Surrogate-model predictions

{"compound": "Cu2CdSiTe4 (001) (I-42m) on top of BaZnOS (010) (Cmcm)", "method": "ML-estimated r²SCAN+rVV10", "work of separation [J/m²]": 0.5}
{"compound": "V3Sn (100) (Pm-3n) on top of Nb (100) (Im-3m)", "method": "ML-estimated r²SCAN+rVV10", "work of separation [J/m²]": 4.2}